Estimates, from a fitted model

For each compound: ML-estimated elastic constant C44 [GPa]; ML-estimated thermal conductivity [W/(m K)]
Ga12Rh: 36.8, 29.1
TiB1.93O0.04: 260, 100
CdMg0.28Nb0.72O3 (Pm-3m, cubic): 53, 2.01
BaLi2Bi2Se5: 19.5, 0.56
Mg0.98Cu0.02F2: 59, 12.8
Ta0.9W0.1: 85, 41.3
Ca2.99Mg0.01Fe1.59Ba0.41Si3O12: 47.5, 3.47
Ni3Fe6Zn: 97, 45.3
Hf0.1Zr0.9W2O8 (P213, cubic): 28.1, 3.81
Al0.784Rh0.016Co6.32W0.88: 157, 20.5
K6BaHPt3Cl19: 9.0, 0.57
EuGe2: 25.8, 8.1
RbCl0.9H0.1: 5.4, 1.11
Ge0.63Sn0.37: 44.7, 11.0
Cr0.4Fe0.6: 106, 7.8
GdO2Si2C: 63, 5.1
SiB: 106, 37.0
CsKI2: 3.57, 1.06
Pt0.8Pd0.2: 82, 59
Mo3Hg: 77, 22.8
MnAlNb: 102, 8.0
GaO2: 82, 13.9
F2: 1.66, 2.33
Fe0.2Mn0.8: 123, 9.7